Estimated by a model fitted to DFT

formula; method; remark; result
P213 RhSi(110) on P4/mmm FePt(101); ML-r2SCAN+rVV10; -; work of separation per unit area 3.26 J m-2
F-43m BAs(110) on Pnma SrCaSi(100); ML-r2SCAN+rVV10; -; work of separation per unit area 0.94 J m-2
P63/mmc Tc(10-10) on R-3c NaNO3(10-14); ML-r2SCAN+rVV10; this method failed a lab check: work of separation; work of separation per unit area 0.78 J m-2
CrO2(100)/Ta3B2(110); ML-r2SCAN+rVV10; -; work of separation per unit area 3.75 J m-2
ScRh3(110)/PrHg(110); ML-r2SCAN+rVV10; -; work of separation per unit area 3.83 J m-2
Pd4Se(110)/Sb2Te(0001); ML-r2SCAN+rVV10; -; work of separation per unit area 2.13 J m-2
Si(111)/GaS(0001); ML-r2SCAN+rVV10; -; work of separation per unit area 0.33 J m-2
cubic BN(100)/MgAl2O4(100); ML-r2SCAN+rVV10; -; work of separation per unit area 3.21 J m-2
PdCu3(110)/ZnP2(001); ML-r2SCAN+rVV10; this method failed a lab check: work of separation; work of separation per unit area 2.19 J m-2
Pd(111) on TaB(101) (CrB structure); ML-r2SCAN+rVV10; this method has passed no lab check, and failed one on pairs that react; interface separation energy 4.61 J m-2
Ti(0001)/trigonal La2O3(01-11); ML-r2SCAN+rVV10; this method failed a lab check: work of separation; work of separation per unit area 1.84 J m-2
Fd-3m Lu2Sn2O7(110) on F-43m SiC(110); ML-r2SCAN+rVV10; -; work of separation per unit area 1.72 J m-2
ScPt(111)/NdCd(100); ML-r2SCAN+rVV10; -; work of separation per unit area 3.08 J m-2
Ru2Si(001)/Sr3SnO(100); ML-r2SCAN+rVV10; -; work of separation per unit area 2.26 J m-2
Im-3m Na(111) on I4/mmm Pt2Si(101); ML-r2SCAN+rVV10; -; work of separation per unit area 1.74 J m-2
Pm-3m VTc(100) on Fm-3m Au(111); ML-r2SCAN+rVV10; -; work of separation per unit area 3.76 J m-2
NbTe2(20-1)/ScRh3(111); ML-r2SCAN+rVV10; -; work of separation per unit area 1.91 J m-2
Sn(100) on LaGaO3(100) (orthorhombic perovskite structure); ML-r2SCAN+rVV10; this method failed a lab check: a work of adhesion's change between two substrates; interface separation energy 0.8 J m-2
interface between RuAl(110) and brookite-structured TiO2(001); ML-r2SCAN+rVV10; this method failed a lab check: a work of adhesion's change between two substrates; interface separation energy 1.52 J m-2
IrGe(001)/Ti5Te4(110); ML-r2SCAN+rVV10; -; work of separation per unit area 1.51 J m-2
AuSn4(110)/MgBr2(0001); ML-r2SCAN+rVV10; this method failed a lab check: work of separation; work of separation per unit area 0.19 J m-2
PdCoO2(01-15)/Nb2Se3(10-1); ML-r2SCAN+rVV10; -; work of separation per unit area 1.32 J m-2
Tm(0001)/Pt2B(0001); ML-r2SCAN+rVV10; -; work of separation per unit area 4.64 J m-2
Ca2Ta2O7(100)/Na4OI2(001); ML-r2SCAN+rVV10; -; work of separation per unit area 0.46 J m-2
Pnma MoGe2(100) on P6222 NbGe2(0001); ML-r2SCAN+rVV10; -; work of separation per unit area 2.59 J m-2
Zr2Si(211)/YbSi2(11-20); ML-r2SCAN+rVV10; -; work of separation per unit area 2.39 J m-2
Nb2GaC(0001)/CoSi2(111); ML-r2SCAN+rVV10; -; work of separation per unit area 4.32 J m-2
Pm-3m SrMg(111) on P-6m2 TaN(10-10); ML-r2SCAN+rVV10; -; work of separation per unit area 1.84 J m-2
interface between NiAl(110) and PbWO4(001); ML-r2SCAN+rVV10; this method failed a lab check: a work of adhesion's change between two substrates; interface separation energy 0.72 J m-2
TiTc(100)/Au(100); ML-r2SCAN+rVV10; -; work of separation per unit area 3.34 J m-2
interface between Ca(001) and ThO2(111); ML-r2SCAN+rVV10; this method failed a lab check: a work of adhesion's change between two substrates; interface separation energy 0.95 J m-2
ZrB12(100)/Ta2GaC(0001); ML-r2SCAN+rVV10; -; work of separation per unit area 4.9 J m-2